Machine-learned estimates follow: all values approximate what the named method would give, and none is a calculation or measurement. Some random noise has been added.

Here the pairing energy (neutral defects, positive = bound) for substitutional barium on the yttrium site complexed with substitutional carbon on the oxygen site (BaY–CO) in C-type yttrium oxide is given by ML-HSE06 as about 0.43 eV.
In ML-HSE06, the binding energy (positive if they attract) (between neutral defects) associated with a Mg atom occupying a Zn lattice site next to a vanadium atom occupying a Zn lattice site in cubic ZnTe is 0.7 eV.
Within ML-r2SCAN, the relaxed work of separation (impurity left on the energetically preferred surface) for the Ir (111)/CaSnO<sub>3</sub> (001) interface after the addition of hydrogen at a coverage of 1/3 ML (remark: not checked against measurements) comes to 0.9 J m⁻².
Result for a nearest-neighbor La_In–Mn_i pair in InGaZnO4 (P2/m, #10, ordered arrangement of the alloy atoms), ML-HSE06 level, complex binding energy (positive if bound) for neutral defects: about 0.8 eV.
Our ML-r2SCAN estimate of the work of separation (relaxed, with the impurity staying on whichever surface gives the lower energy) for Al (001) on TaSi<sub>2</sub> (11-21) with 0.80 ML of hydrogen between them (remark: not checked against measurements) is 1.11 J m⁻².
The ML-HSE06 value of the binding energy Eb (> 0 is attractive) for neutral pair from neutral constituents for a vanadium interstitial complexed with Mo incorporated on the Sn sublattice in rutile SnO2 is 2.5 eV.
Method: ML-r2SCAN; property: interface segregation energy (lowest-energy interface site minus semiconductor bulk site); structure: the Zn_Si substitutional defect sitting between the ZrMo<sub>2</sub> film and the Si (111) surface (remark: an idealized interface); value: -1.94 eV.
ML-r2SCAN | substitutional aluminum on the Si site at an interface site in the ScPt<sub>3</sub>/Si (100) stack (remark: an idealized interface) | best-site segregation energy | -1.7 eV
For N at an interstitial site neighboring a Re-for-Sc substitution in cubic Sc2O3, the ML-HSE06 binding energy (positive if they attract) (between neutral defects) is 2.8 eV.
The ML-r2SCAN+rVV10 result for the work of separation (relaxed, with the impurity staying on whichever surface gives the lower energy) of an interface holding 9.6 atoms/nm² of boron between CuAu (101) and C49-structured TiSi<sub>2</sub> (010) (remark: this method has passed no lab check, and failed one on pairs that react) is about 2.2 J m⁻².
Question: For In (101)/ScB<sub>2</sub> (10-11) with a sheet density of 1.1e15 chlorine atoms per cm² between film and substrate (remark: not checked against measurements), what is the work of adhesion (energy per area to part the interface into relaxed surfaces, leaving the impurity where the energy is lower) in ML-r2SCAN? Answer: 0.2 J m⁻².
The ML-r2SCAN+rVV10 data give the work of separation (relaxed separated slabs minus the joined interface, per unit area, with the impurity on its preferred side) for the W (110)/WO<sub>2</sub> (111) junction incorporating an amount of manganese equivalent to 1/2 ML (remark: this method has passed no lab check, and failed one on pairs that react) as 2.7 J m⁻².
Density functional theory with ML-r2SCAN+rVV10 puts the relaxed film-substrate work of separation for the Sn (100)/C49-structured TiSi<sub>2</sub> (001) stack with chlorine at an areal density of 13.7 nm^-2 between the layers (remark: this method has passed no lab check, and failed one on pairs that react) at 1.3 J m⁻².
For interstitial nitrogen at the Si (100) face beneath a layer of Ca (remark: an idealized interface), the ML-r2SCAN segregation energy per dopant atom is about -2.3 eV.
At the ML-HSE06 level, the association energy for neutral pair from neutral constituents (> 0 is attractive) for the (H_Sb–O_Sb) defect complex in zinc-blende GaSb (F-43m, no. 216) is 1.35 eV.
